# ML estimates for real and hypothetical materials

When the (310) surface plane of Hg1 La2 Se4 (space group Fd3̄m) is calculated with ML-r2SCAN+rVV10, the surface energy per unit area is 0.53 J m-2.
When Al4 P2 Y1 (space group P4₂/mnm) is calculated with ML-DFT (r2SCAN), the shear modulus is 36.9 GPa.
When the (112̄) surface plane of C₂₁H₁₅NS (space group P1̄) (from the bulk band edges) is calculated with ML-DFT (r2SCAN), the ionization potential is 5.26 eV.
When the TiNi₃/diamond(110) metal-semiconductor junction is calculated with ML-DFT (r2SCAN), the γ_int is 3.84 J m-2.
When KFePtO6 (space group C2) is calculated with ML-r2SCAN+U, the effective mass of holes is 9.2 m_e.
We ran ML-DFT (r2SCAN) on Ba2 H7 O7 Tl1 (space group C2) (remark: without LO-TO splitting) and found that its maximum zone-center phonon frequency (no LO-TO splitting) is 3775 1/cm.
We ran ML-r2SCAN+U on Mg1 O8 Te1 Y2 (space group Cm) (remark: without LO-TO splitting) and found that its maximum zone-center phonon frequency (no LO-TO splitting) is 867 1/cm.
We ran ML-hybrid DFT (HSE06) on the (112) surface plane of O5 Si2 Sr1 (space group Cmce) (from the bulk band edges) and found that its ionization potential is 7.48 eV.
When H12 Si12 Y1 (space group C2/c) is calculated with ML-DFT (r2SCAN), the effective mass of holes is 1.53 m_e.
When 1L-ZrS₂ supported on NiSi₂(111) is calculated with ML-r2SCAN+rVV10 with HSE06 band edges (remark: this method failed a lab check), the electron injection barrier is 0.41 eV.
We ran ML-r2SCAN with HSE06 band edges on bismuth at the oxygen position in Hf2 O5 Se2 Y2 (space group I4/mmm) (remark: further charges may be stable) and found that its E(0/−1) - E_VBM is 1.21 eV.
We ran ML-r2SCAN, quasi-harmonic to first order on Al1 Ir1 Pd1 Ti1 (space group I4̄m2) and found that its mean linear thermal expansion coefficient at room temperature from r2SCAN is 8.3 10⁻⁶/K.
When the Hf₂Au/CdZnTe₂(001) metal-semiconductor junction is calculated with ML-DFT (r2SCAN), the γ_int is 0.48 J m-2.
When V3C2 (space group R-3c) is calculated with ML-DFT (r2SCAN), the predicted bandgap is 0.00 eV.
When Hf in dilute solid solution in Ru (space group P6₃/mmc) is calculated with ML-DFT (r2SCAN), the solution enthalpy referenced to the pure solute element is -0.52 eV.
We ran ML-DD-RSH-CAM on antisite nitrogen on the oxygen sublattice in As6 N12 O1 Zn4 (space group I4̄3m) (remark: further charges may be stable) and found that its E(0/−1) - E_VBM is 1.32 eV.